Estimated by a model fitted to DFT

the Rh(111)/MgWO4(010) (wolframite structure) interface was studied in ML-estimated r2SCAN+rVV10 (remark: this method failed a lab check: a work of adhesion's change between two substrates), where its work of interfacial separation per unit area equals 0.86 J/m². Within ML-estimated r2SCAN+rVV10, body-centered tetragonal In(110) on B2 VTc(110) is found to have an interface separation energy of 2.91 J/m². β-W(100) on hexagonal Nb3Se4(10-10) was studied in ML-estimated r2SCAN+rVV10, where its interface separation energy equals 2.65 J/m². cubic YIr2(110) on hexagonal Cd(10-10) was studied in ML-estimated r2SCAN+rVV10, where its interface separation energy equals 2.98 J/m². Within ML-estimated r2SCAN+rVV10, I-42d MgGeAs2(110) on P-3m1 CaMg2Sb2(0001) is found to have an interface separation energy of 0.7 J/m². trigonal Ti2O(10-10) on cubic VN(100) was studied in ML-estimated r2SCAN+rVV10, where its interface separation energy equals 4.71 J/m². cubic Nb3Sn(110) on orthorhombic YAlO3(001) was studied in ML-estimated r2SCAN+rVV10 (remark: this method failed a lab check: work of separation), where its interface separation energy equals 2.23 J/m². Within ML-estimated r2SCAN+rVV10, I4/mcm Ta2B(101) on P63/mmc Ho(0001) is found to have an interface separation energy of 3.61 J/m². P63/mmc PtSn(10-10) on P63/mmc LiO(0001) was studied in ML-estimated r2SCAN+rVV10 (remark: this method failed a lab check: work of separation), where its interface separation energy equals 1.67 J/m². I4/mcm Ta5Si3(110) on Pm-3m FeRh(110) was studied in ML-estimated r2SCAN+rVV10, where its interface separation energy equals 4.22 J/m². Within ML-estimated r2SCAN+rVV10, bcc Nb(110) on bcc Mo(100) is found to have an interface separation energy of 4.78 J/m². antifluorite Mg2Si(110) on rhombohedral BiAlO3(11-20) was studied in ML-estimated r2SCAN+rVV10, where its interface separation energy equals 2.28 J/m². Within ML-estimated r2SCAN+rVV10, hexagonal V2AlC(0001) on orthorhombic Rb2PtS2(001) (remark: this method failed a lab check: work of separation) is found to have an interface separation energy of 0.58 J/m². L10 MnPt(110) on trigonal Ho2O2Se(0001) was studied in ML-estimated r2SCAN+rVV10 (remark: this method failed a lab check: work of separation), where its interface separation energy equals 1.69 J/m². AlB2-type YSi2(10-10) on tetragonal Cu2S(101) was studied in ML-estimated r2SCAN+rVV10 (remark: this method failed a lab check: work of separation), where its interface separation energy equals 1.18 J/m². cubic LuRh2(100) on fcc Cu(100) was studied in ML-estimated r2SCAN+rVV10, where its interface separation energy equals 3.74 J/m². P63/mmc Co(10-10) on I41md NbP(001) was studied in ML-estimated r2SCAN+rVV10, where its interface separation energy equals 4.29 J/m². Within ML-estimated r2SCAN+rVV10, Pnma TiSi(110) on Fd-3m C(110) (remark: this method failed a lab check: work of separation) is found to have an interface separation energy of 3.94 J/m². hexagonal LaGa2(10-12) on monoclinic Li3TaO4(001) was studied in ML-estimated r2SCAN+rVV10 (remark: this method failed a lab check: work of separation), where its interface separation energy equals 1.11 J/m². cubic Pd3Sn(111) on cubic BP(111)B was studied in ML-estimated r2SCAN+rVV10 (remark: this method failed a lab check: work of separation), where its interface separation energy equals 2.16 J/m². CsCl-type LiTl(110) on cubic ZrOS(110) was studied in ML-estimated r2SCAN+rVV10 (remark: this method failed a lab check: work of separation), where its interface separation energy equals 1.12 J/m². Within ML-estimated r2SCAN+rVV10, CrB-type TaB(010) on trigonal NiTe2(0001) is found to have an interface separation energy of 3.01 J/m². tetragonal AuI(001) on cubic AlAs(100) was studied in ML-estimated r2SCAN+rVV10, where its interface separation energy equals 0.32 J/m². hexagonal WC(10-10) on hexagonal AuSn(10-10) was studied in ML-estimated r2SCAN+rVV10, where its interface separation energy equals 1.64 J/m². Imm2 Cu2SnTe3(010) on Pnma SrZnO2(001) was studied in ML-estimated r2SCAN+rVV10 (remark: this method failed a lab check: work of separation), where its interface separation energy equals 0.99 J/m². Within ML-estimated r2SCAN+rVV10, hexagonal Mg(10-10) on rock-salt TbN(100) (remark: this method failed a lab check: work of separation) is found to have an interface separation energy of 1.21 J/m². Within ML-estimated r2SCAN+rVV10, α-V3S(110) on rhombohedral NaTlO2(10-14) (remark: this method failed a lab check: work of separation) is found to have an interface separation energy of 3.07 J/m². Fm-3m Co2MnSn(111) on Pm-3m Ni3Si(111) was studied in ML-estimated r2SCAN+rVV10, where its interface separation energy equals 4.06 J/m². Within ML-estimated r2SCAN+rVV10, TaN(10-11) (P-62m) on orthorhombic SrSn(010) is found to have an interface separation energy of 1.41 J/m². NiAs-type RhTe(10-10) on orthorhombic SrHfO3(001) was studied in ML-estimated r2SCAN+rVV10 (remark: this method failed a lab check: work of separation), where its interface separation energy equals 0.64 J/m². hexagonal Sc5Ge3(0001) on trigonal BaMg2As2(0001) was studied in ML-estimated r2SCAN+rVV10 (remark: this method failed a lab check: work of separation), where its interface separation energy equals 2.17 J/m². brownmillerite Ba2In2O5(100) on SiC(100) (F-43m) was studied in ML-estimated r2SCAN+rVV10, where its interface separation energy equals 3.96 J/m².